ML-r2SCAN+rVV10 gives NbSi<sub>2</sub>(11−21) covered by Al(111) (remark: this method failed a lab check) a separation work of 2.53 J/m².
ML-r2SCAN+rVV10 predicts that Sn-terminated SrSnO<sub>3</sub>(010) covered by Bi(0001) (remark: this method failed a lab check) has a separation work of 0.60 J/m².